Properties predicted by machine learning for real and hypothetical materials (not calculations)

amorphous silicon calcium boron oxynitride (Ca/(Si+Ca+B) = 0.33, B/(Si+Ca+B) = 0.28, N/(N+O) = 0.19); ML-r2SCAN+rVV10 (remark: a learned potential made the glass); tensile modulus: 74 GPa
Al2Zn4S7 (Cmmm); ML-r2SCAN; ε_inf: 5.1
Ag1 Al2 Cu1 S4 (R3m, no. 160); ML-r2SCAN; predicted energy gap: 1.3 eV
monolayer InSe on a VS2 electrode; ML-r2SCAN+rVV10 with HSE06 band edges (remark: this method failed a lab check); Schottky barrier to the conduction band: 1.4 eV
a-Al0.79Si0.21O1.6; an ML model of a learned potential; density: 2.8 g cm⁻³
Ti (0001) in contact with valentinite-structured Sb2O3 (100); ML-r2SCAN+rVV10 (remark: this method failed a lab check); work of separation: 1.9 J/m²
a-Ta0.69Sc0.26Hf0.05O2.215; ML-r2SCAN+rVV10 (remark: a learned potential made the glass); tensile modulus: 104 GPa
Ba3 P2 Se8 (P21/c, no. 14), Sb-for-Se substitution (Sb_Se); ML-HSE06 (remark: further charges may be stable); transition level ε(0/-) measured from the VBM: 1.2 eV
C10H11F3O2S (P21, no. 4); ML-r2SCAN; effective hole mass: 12 m₀
AuAlSe2 (P42/m); ML-r2SCAN+rVV10; CBM effective mass: 0.7 m₀
Ba4SnTe5 (P-1); ML-r2SCAN and r2SCAN+rVV10; ε(0): 22
C5 Mo4 Sc3 Si1 Ta3 (I4mm, no. 107), one silicon and one molybdenum atom with their lattice sites swapped, charge: 0; ML-r2SCAN; defect formation energy E_form of a closely spaced antisite pair: 2.3 eV